At the ML model of a dielectric-dependent hybrid + SOC level, the junction between Ba$_{0.5}$Ca$_{0.5}$ZrO$_{3}$ and PbTiO$_{3}$ on a (001) PrScO$_{3}$ substrate (remark: this method failed a lab check) shows a band offset VBM(Ba$_{0.5}$Ca$_{0.5}$ZrO$_{3}$) − VBM(PbTiO$_{3}$) of -1.58 eV.

According to an ML model of a dielectric-dependent hybrid + SOC, the junction between SrSnO$_{3}$ and LaGa$_{0.25}$Sc$_{0.75}$O$_{3}$ on a (001) Ba$_{0.5}$Ca$_{0.5}$Hf$_{0.75}$Ge$_{0.25}$O$_{3}$ substrate (remark: this method failed a lab check) has a band offset VBM(SrSnO$_{3}$) − VBM(LaGa$_{0.25}$Sc$_{0.75}$O$_{3}$) of -0.72 eV.

At the ML model of a dielectric-dependent hybrid + SOC level, the junction between β-AlIn$_{0.5}$Ga$_{0.5}$O$_{3}$ and β-(Al$_{0.75}$Ga$_{0.25}$)$_{2}$O$_{3}$ on a (−201) β-In$_{0.25}$Ga$_{1.75}$O$_{3}$ substrate (remark: this method failed a lab check) shows a band offset VBM(β-AlIn$_{0.5}$Ga$_{0.5}$O$_{3}$) − VBM(β-Al$_{1.5}$Ga$_{0.5}$O$_{3}$) of 0.48 eV.

At the ML model of a dielectric-dependent hybrid + SOC level, the junction between β-AlIn$_{0.25}$Ga$_{0.75}$O$_{3}$ and β-AlGaO$_{3}$ on a (010) β-Al$_{0.75}$In$_{0.25}$GaO$_{3}$ substrate (remark: this method failed a lab check) shows a band offset VBM(β-AlIn$_{0.25}$Ga$_{0.75}$O$_{3}$) − VBM(β-AlGaO$_{3}$) of -0.08 eV.

According to an ML model of a dielectric-dependent hybrid + SOC, the junction between β-AlIn$_{0.25}$Ga$_{0.75}$O$_{3}$ and β-AlGaO$_{3}$ on a (−201) β-Al$_{1.25}$In$_{0.25}$Ga$_{0.5}$O$_{3}$ substrate (remark: this method failed a lab check) has a band offset VBM(β-AlIn$_{0.25}$Ga$_{0.75}$O$_{3}$) − VBM(β-AlGaO$_{3}$) of 0.19 eV.

At the ML model of a dielectric-dependent hybrid + SOC level, β-In0.25Ga1.75O3/β-Al1.25In0.5Ga0.25O3 on β-Ga2O3(001) (remark: this method failed a lab check) shows a band offset VBM(β-In$_{0.25}$Ga$_{1.75}$O$_{3}$) − VBM(β-Al$_{1.25}$In$_{0.5}$Ga$_{0.25}$O$_{3}$) of 0.13 eV.

According to an ML model of a dielectric-dependent hybrid + SOC, the junction between LaGaO$_{3}$ and LaSc$_{0.5}$In$_{0.5}$O$_{3}$ on a (001) Ba$_{0.5}$Pb$_{0.5}$SnO$_{3}$ substrate (remark: this method failed a lab check) has a band offset VBM(LaGaO$_{3}$) − VBM(LaSc$_{0.5}$In$_{0.5}$O$_{3}$) of 0.08 eV.

At the ML model of a dielectric-dependent hybrid + SOC level, the junction between β-Al$_{0.5}$In$_{0.25}$Ga$_{1.25}$O$_{3}$ and β-(Al$_{0.625}$Ga$_{0.375}$)$_{2}$O$_{3}$ on a (−201) β-Ga$_{2}$O$_{3}$ substrate (remark: this method failed a lab check) shows a band offset VBM(β-Al$_{0.5}$In$_{0.25}$Ga$_{1.25}$O$_{3}$) − VBM(β-Al$_{1.25}$Ga$_{0.75}$O$_{3}$) of 0.43 eV.

At the ML model of a dielectric-dependent hybrid + SOC level, KTa0.25Nb0.75O3/SrZr0.75Sn0.25O3 on SrTiO3(001) (remark: this method failed a lab check) shows a band offset VBM(KTa$_{0.25}$Nb$_{0.75}$O$_{3}$) − VBM(SrZr$_{0.75}$Sn$_{0.25}$O$_{3}$) of 0.37 eV.

According to an ML model of a dielectric-dependent hybrid + SOC, the BiSc₀.₅Al₀.₅O₃/Na₀.₅K₀.₅TaO₃ interface on LSAT(001) (remark: this method failed a lab check) has a band offset VBM(BiAl$_{0.5}$Sc$_{0.5}$O$_{3}$) − VBM(K$_{0.5}$Na$_{0.5}$TaO$_{3}$) of 1.02 eV.

According to an ML model of a dielectric-dependent hybrid + SOC, the junction between β-(Al$_{0.75}$Ga$_{0.25}$)$_{2}$O$_{3}$ and β-Ga$_{2}$O$_{3}$ on a (−201) β-In$_{0.25}$Ga$_{1.75}$O$_{3}$ substrate (remark: this method failed a lab check) has a band offset VBM(β-Al$_{1.5}$Ga$_{0.5}$O$_{3}$) − VBM(β-Ga$_{2}$O$_{3}$) of -0.31 eV.

At the ML model of a dielectric-dependent hybrid + SOC level, the junction between KTa$_{0.25}$Nb$_{0.75}$O$_{3}$ and Ba$_{0.5}$Ca$_{0.5}$HfO$_{3}$ on a (001) GdScO$_{3}$ substrate (remark: this method failed a lab check) shows a band offset VBM(KTa$_{0.25}$Nb$_{0.75}$O$_{3}$) − VBM(Ba$_{0.5}$Ca$_{0.5}$HfO$_{3}$) of 0.31 eV.

According to an ML model of a dielectric-dependent hybrid + SOC, the junction between β-(Al$_{0.375}$Ga$_{0.625}$)$_{2}$O$_{3}$ and β-Al$_{0.75}$In$_{0.5}$Ga$_{0.75}$O$_{3}$ on a (−201) β-Al$_{0.25}$Ga$_{1.75}$O$_{3}$ substrate (remark: this method failed a lab check) has a band offset VBM(β-Al$_{0.75}$Ga$_{1.25}$O$_{3}$) − VBM(β-Al$_{0.75}$In$_{0.5}$Ga$_{0.75}$O$_{3}$) of -0.43 eV.

According to an ML model of a dielectric-dependent hybrid + SOC, KTaO3/NaSbO3 on SrSnO3(001) (remark: this method failed a lab check) has a band offset VBM(KTaO$_{3}$) − VBM(NaSbO$_{3}$) of 0.37 eV.

According to an ML model of a dielectric-dependent hybrid + SOC, the junction between Ba$_{0.5}$Pb$_{0.5}$ZrO$_{3}$ and KTaO$_{3}$ on a (001) SrZrO$_{3}$ substrate (remark: this method failed a lab check) has a band offset VBM(Ba$_{0.5}$Pb$_{0.5}$ZrO$_{3}$) − VBM(KTaO$_{3}$) of 0.47 eV.

At the ML model of a dielectric-dependent hybrid + SOC level, the junction between β-(Al$_{0.625}$Ga$_{0.375}$)$_{2}$O$_{3}$ and β-(Al$_{0.25}$Ga$_{0.75}$)$_{2}$O$_{3}$ on a (010) β-Al$_{0.25}$Ga$_{1.75}$O$_{3}$ substrate (remark: this method failed a lab check) shows a band offset VBM(β-Al$_{1.25}$Ga$_{0.75}$O$_{3}$) − VBM(β-Al$_{0.5}$Ga$_{1.5}$O$_{3}$) of -0.14 eV.

According to an ML model of a dielectric-dependent hybrid + SOC, YAl0.5Sc0.5O3/YLuO3 on GdScO3(001) (remark: this method failed a lab check) has a band offset VBM(YAl$_{0.5}$Sc$_{0.5}$O$_{3}$) − VBM(YLuO$_{3}$) of -0.43 eV.

At the ML model of a dielectric-dependent hybrid + SOC level, the junction between PbHf$_{0.25}$Ti$_{0.75}$O$_{3}$ and KTaO$_{3}$ on a (001) KTa$_{0.5}$Sb$_{0.5}$O$_{3}$ substrate (remark: this method failed a lab check) shows a band offset VBM(PbHf$_{0.25}$Ti$_{0.75}$O$_{3}$) − VBM(KTaO$_{3}$) of 1.05 eV.

At the ML model of a dielectric-dependent hybrid + SOC level, β-Al0.75Ga1.25O3/β-Al0.5In0.25Ga1.25O3 on β-Al0.75Ga1.25O3(010) (remark: this method failed a lab check) shows a band offset VBM(β-Al$_{0.75}$Ga$_{1.25}$O$_{3}$) − VBM(β-Al$_{0.5}$In$_{0.25}$Ga$_{1.25}$O$_{3}$) of -0.11 eV.

According to an ML model of a dielectric-dependent hybrid + SOC, the junction between β-AlIn$_{0.25}$Ga$_{0.75}$O$_{3}$ and β-Al$_{1.5}$In$_{0.25}$Ga$_{0.25}$O$_{3}$ on a (001) β-AlIn$_{0.25}$Ga$_{0.75}$O$_{3}$ substrate (remark: this method failed a lab check) has a band offset VBM(β-AlIn$_{0.25}$Ga$_{0.75}$O$_{3}$) − VBM(β-Al$_{1.5}$In$_{0.25}$Ga$_{0.25}$O$_{3}$) of 0.16 eV.

At the ML model of a dielectric-dependent hybrid + SOC level, the junction between β-InGaO$_{3}$ and β-Al$_{1.25}$In$_{0.25}$Ga$_{0.5}$O$_{3}$ on a (−201) β-AlIn$_{0.25}$Ga$_{0.75}$O$_{3}$ substrate (remark: this method failed a lab check) shows a band offset VBM(β-InGaO$_{3}$) − VBM(β-Al$_{1.25}$In$_{0.25}$Ga$_{0.5}$O$_{3}$) of 0.69 eV.

At the ML model of a dielectric-dependent hybrid + SOC level, the junction between LaAl$_{0.5}$In$_{0.5}$O$_{3}$ and K$_{0.5}$Na$_{0.5}$Ta$_{0.5}$Sb$_{0.5}$O$_{3}$ on a (001) SrTiO$_{3}$ substrate (remark: this method failed a lab check) shows a band offset VBM(LaAl$_{0.5}$In$_{0.5}$O$_{3}$) − VBM(K$_{0.5}$Na$_{0.5}$Ta$_{0.5}$Sb$_{0.5}$O$_{3}$) of 0.46 eV.

At the ML model of a dielectric-dependent hybrid + SOC level, KNbO3/Ba0.5Pb0.5SnO3 on KNbO3(001) (remark: this method failed a lab check) shows a band offset VBM(KNbO$_{3}$) − VBM(Ba$_{0.5}$Pb$_{0.5}$SnO$_{3}$) of -0.09 eV.

At the ML model of a dielectric-dependent hybrid + SOC level, the junction between Ba$_{0.5}$Sr$_{0.5}$ZrO$_{3}$ and KTaO$_{3}$ on a (001) SrZrO$_{3}$ substrate (remark: this method failed a lab check) shows a band offset VBM(Ba$_{0.5}$Sr$_{0.5}$ZrO$_{3}$) − VBM(KTaO$_{3}$) of -0.48 eV.

According to an ML model of a dielectric-dependent hybrid + SOC, YGaO3/AgNbO3 on LaGa0.25In0.75O3(001) (remark: this method failed a lab check) has a band offset VBM(YGaO$_{3}$) − VBM(AgNbO$_{3}$) of -0.81 eV.

According to an ML model of a dielectric-dependent hybrid + SOC, the junction between AgNbO$_{3}$ and K$_{0.5}$Ag$_{0.5}$NbO$_{3}$ on a (001) PbHfO$_{3}$ substrate (remark: this method failed a lab check) has a band offset VBM(AgNbO$_{3}$) − VBM(K$_{0.5}$Ag$_{0.5}$NbO$_{3}$) of 0.35 eV.

According to an ML model of a dielectric-dependent hybrid + SOC, the junction between La$_{0.5}$Y$_{0.5}$ScO$_{3}$ and CaZrO$_{3}$ on a (001) SrTiO$_{3}$ substrate (remark: this method failed a lab check) has a band offset VBM(La$_{0.5}$Y$_{0.5}$ScO$_{3}$) − VBM(CaZrO$_{3}$) of 0.52 eV.

According to an ML model of a dielectric-dependent hybrid + SOC, the junction between AgTa$_{0.25}$Nb$_{0.75}$O$_{3}$ and Ba$_{0.5}$Sr$_{0.5}$GeO$_{3}$ on a (001) Ba$_{0.5}$Pb$_{0.5}$TiO$_{3}$ substrate (remark: this method failed a lab check) has a band offset VBM(AgTa$_{0.25}$Nb$_{0.75}$O$_{3}$) − VBM(Ba$_{0.5}$Sr$_{0.5}$GeO$_{3}$) of 0.37 eV.

According to an ML model of a dielectric-dependent hybrid + SOC, the junction between LaAl$_{0.5}$In$_{0.5}$O$_{3}$ and PbTiO$_{3}$ on a (001) SrSnO$_{3}$ substrate (remark: this method failed a lab check) has a band offset VBM(LaAl$_{0.5}$In$_{0.5}$O$_{3}$) − VBM(PbTiO$_{3}$) of -1.18 eV.

At the ML model of a dielectric-dependent hybrid + SOC level, the junction between LaScO$_{3}$ and LaGa$_{0.75}$In$_{0.25}$O$_{3}$ on a (001) LaInO$_{3}$ substrate (remark: this method failed a lab check) shows a band offset VBM(LaScO$_{3}$) − VBM(LaGa$_{0.75}$In$_{0.25}$O$_{3}$) of -0.08 eV.

According to an ML model of a dielectric-dependent hybrid + SOC, the junction between LaAl$_{0.5}$Y$_{0.5}$O$_{3}$ and KNbO$_{3}$ on a (001) BaSn$_{0.25}$Ti$_{0.75}$O$_{3}$ substrate (remark: this method failed a lab check) has a band offset VBM(LaAl$_{0.5}$Y$_{0.5}$O$_{3}$) − VBM(KNbO$_{3}$) of -0.22 eV.

According to an ML model of a dielectric-dependent hybrid + SOC, the junction between β-(In$_{0.125}$Ga$_{0.875}$)$_{2}$O$_{3}$ and β-Al$_{1.25}$In$_{0.5}$Ga$_{0.25}$O$_{3}$ on a (−201) β-In$_{0.25}$Ga$_{1.75}$O$_{3}$ substrate (remark: this method failed a lab check) has a band offset VBM(β-In$_{0.25}$Ga$_{1.75}$O$_{3}$) − VBM(β-Al$_{1.25}$In$_{0.5}$Ga$_{0.25}$O$_{3}$) of 0.08 eV.